Task: estimate the ML-r2SCAN+rVV10 result for amorphous BaO-P2O5-Nb2O5 (molar ratio 56.1:22.3:21.6) (remark: a learned potential made the glass).
Answer: mass per unit volume 4.41 g/cm^3

Q: What does ML-r2SCAN+rVV10 give for amorphous Se52Sb31Ga17 (remark: a learned potential made the glass)?
A: The mass per unit volume is 5.17 g/cm^3.

Task: estimate the ML-r2SCAN+rVV10 result for amorphous SnO2-In2O3-ZnO (22.7 mol% In2O3 and 4.9 mol% ZnO, balance SnO2) (remark: a learned potential made the glass).
Answer: mass per unit volume 6.68 g/cm^3

Q: What does ML-r²SCAN give for Ni89Zr6P5 glass (remark: a learned potential made the glass)?
A: The mass per unit volume is 8.70 g/cm^3.

Q: What does ML-r2SCAN+rVV10 give for amorphous As17Ge8Se75 (remark: a learned potential made the glass)?
A: The mass per unit volume is 4.27 g/cm^3.

Task: estimate the ML-r2SCAN+rVV10 result for amorphous Te58Fe28Co14 oxide (remark: a learned potential made the glass).
Answer: mass per unit volume 5.36 g/cm^3

Task: estimate the ML-r²SCAN result for Mg56P26Fe18 glass (remark: a learned potential made the glass).
Answer: mass per unit volume 2.88 g/cm^3

Task: estimate the ML-r2SCAN+rVV10 result for amorphous Sb52Si17Se31 (remark: a learned potential made the glass).
Answer: mass per unit volume 4.97 g/cm^3

Q: What does ML-r2SCAN+rVV10 give for amorphous Si0.67Ba0.17B0.1K0.06O0.68N0.68 (remark: a learned potential made the glass)?
A: The mass per unit volume is 3.25 g/cm^3.

Task: estimate the ML-r²SCAN result for Co20Cu60P20 glass (remark: a learned potential made the glass).
Answer: mass per unit volume 7.95 g/cm^3

Task: estimate the ML-r2SCAN+rVV10 result for a-Si$_{0.66}$Al$_{0.21}$Sr$_{0.13}$O$_{0.706}$N$_{0.706}$ (remark: a learned potential made the glass).
Answer: mass per unit volume 3.11 g/cm^3

Task: estimate the ML-r2SCAN+rVV10 result for Zr50Ge36Pb14 glass (remark: a learned potential made the glass).
Answer: mass per unit volume 7.34 g/cm^3